{"formula": "B1 Sc2 Se1 Si1", "sg": "R3m, #160", "xc": "ML-r2SCAN", "sunlight absorbed by an opaque piece [%]": 56.6}
{"formula": "Sb2 Se7 Si1", "sg": "P21, #4", "xc": "ML-r²SCAN+rVV10 and r²SCAN", "largest longitudinal e [C/m²]": 0.35}